Machine-learning estimates, not calculations

| formula | theory | remark | work of separation [J/m²] |
|---|---|---|---|
| Rh2P(110) on SrNb4O6(001) | surrogate r2SCAN+rVV10 | - | 1.5 |
| ScPt3(100) on tetragonal YSi2(001) | surrogate r2SCAN+rVV10 | - | 5.29 |
| RuAl(110) on Fe2B(211) | surrogate r2SCAN+rVV10 | - | 4.24 |
| TaRu(111) on IrO2(110) | surrogate r2SCAN+rVV10 | - | 4.52 |
| CaAg(001) on MgB2(0001) | surrogate r2SCAN+rVV10 | - | 2.93 |
| Si(111) on PbCl2(001) | surrogate r2SCAN+rVV10 | - | 0.99 |
| ZrRu(110) on hexagonal MoS2(0001) | surrogate r2SCAN+rVV10 | this method failed a lab check: work of separation | 1.59 |
| Fm-3m Rb2PbCl6(111) on Fm-3m GeTe(111) | surrogate r2SCAN+rVV10 | - | 0.92 |
| Nb(110) on TiAlN2(001) [rock salt (100)] | surrogate r2SCAN+rVV10 | - | 3.18 |
| Cr3Si(110) on Pd3S(001) | surrogate r2SCAN+rVV10 | - | 4.35 |
| YNiSb(110) on La2Hf2O7(110) | surrogate r2SCAN+rVV10 | - | 0.96 |
| Nb3B2(100) on Cu2O(110) | surrogate r2SCAN+rVV10 | this method failed a lab check: work of separation | 3.68 |
| RhTe(10-10) on AlP(110) | surrogate r2SCAN+rVV10 | this method failed a lab check: work of separation | 1.4 |
| HoTl(100) on TbZn(100) | surrogate r2SCAN+rVV10 | - | 2.8 |
| RbO(001) on LiI(100) | surrogate r2SCAN+rVV10 | - | 0.24 |
| Ir2P(111) on TmIn3(110) | surrogate r2SCAN+rVV10 | - | 2.79 |